Formula & Symmetry & System & Method & Remark & Result \\
\hline
SnZn2As2Se & I-4m2, No. 119 & temperature: 300 & ML-r2SCAN & - & κ_L (avg., isotopically pure, 300 K, r2SCAN-BTE) 14.8 W m-1 K-1 \\
Fe2Rh & C2/m & (20-1) surface & ML-r2SCAN & - & S adsorption energy (r2SCAN) -2.24 eV \\
Hg2GaAlAs2Se2 & R3m, No. 160 & - & ML-r2SCAN & - & r2SCAN electronic dielectric constant 11.1 \\
Zr2O2SeS & P4mm, No. 99 & - & ML-r2SCAN+U+rVV10 & - & effective mass (holes) 0.61 m0 \\
silicon (110)–nitinol interface & - & - & ML-r2SCAN & - & interfacial energy -0.19 J m-2 \\
Rh7NiFeGa2 & Ibam, No. 72 & - & ML-r2SCAN & - & formation energy per atom -0.24 eV/atom \\
C14H18CoB12O8 & P-1, No. 2 & - & ML-r2SCAN+rVV10 & - & B_0 22.7 GPa \\
amorphous SiO2/HfO2 stack with an oxide layer whose cations are 75% neodymium and 25% mercury & - & - & ML-r2SCAN & a learned potential made the glass; this method failed a lab check; the HfO2 is largely crystalline & shift in threshold voltage -0.759 V \\